Machine-learning estimates, not calculations

| Formula | Symmetry | Case | Functional | Remark | Result |
|---|---|---|---|---|---|
| monoclinic HfO2 | - | complex of aluminum on the hafnium site and arsenic replacing a hafnium atom | ML-estimated HSE06 | - | binding energy (positive if they attract) (Al_Hf(-1) + As_Hf(-1) → Al_Hf–As_Hf(-2)) 0.11 eV |
| diamond | - | first-neighbour pair formed by the Fe interstitial and P on the C sublattice | estimated HSE06 | shallow levels aren't counted | +2/+1 ionization level above the VBM 2.24 eV |
| β-Ga2O3 | C2/m | Be on Ga's site next to interstitial N | ML-estimated HSE06 | shallow levels aren't counted | transition level above valence band (0/-1) 3.11 eV |
| wurtzite AlN | - | As interstitial with charge +1 | ML-predicted HSE06 | - | migration barrier 1.18 eV |
| monoclinic ZrO2 | P21/c | single Ga atom replacing O paired with the W_Zr substitutional defect at nearest-neighbour distance | ML-predicted HSE06 | - | complex binding energy, Ga_O(-1) + W_Zr(+1) → Ga_O–W_Zr(0) 1.65 eV |
| wurtzite ZnO | - | interstitial Fe atom immediately neighbouring a vacancy left by a missing Zn atom | ML-predicted HSE06 | - | E_B (neutral) 6.14 eV |
| θ-Al2O3 | - | nearest-neighbour configuration of one Na atom in place of a host Al atom and substitutional Y on the Al site | estimated HSE06 | - | binding energy (positive if they attract) (between neutral defects) 0.38 eV |
| hexagonal GaN | - | C on the N sublattice directly beside W at a site normally held by Ga | surrogate HSE06 | - | binding energy (positive if they attract) (C_N(-1) + W_Ga(+1) → C_N–W_Ga(0)) 1.04 eV |
| zinc-blende InP | - | Cr in interstitial configuration carrying total charge +2 | ML-r2SCAN | - | migration barrier 0.96 eV |
| hexagonal BN | - | C on the B sublattice paired with one Mn atom in an interstitial position at nearest-neighbour distance | ML-predicted HSE06 | - | binding energy in the neutral charge state 1.79 eV |
| In0.5Ga0.5As, with In and Ga in alternate (001) planes (the real alloy is mostly random) | - | Nb_In-K_i complex | ML-predicted HSE06 | - | binding energy evaluated at the valence band's top -0.46 eV |
| rutile GeO2 | P42/mnm | single Zn atom replacing Ge with Ga at a site normally held by Ge as its nearest neighbour | estimated HSE06 | shallow levels aren't counted | ε(+1/0) above the valence band maximum 0.12 eV |